Surrogate-model predictions

Within surrogate r2SCAN+rVV10, R-3c LaCuO3(01-12) on Fm-3m NaCl(100) (remark: this method failed a lab check: work of separation) is found to have a work of interfacial separation of 0.97 J/m².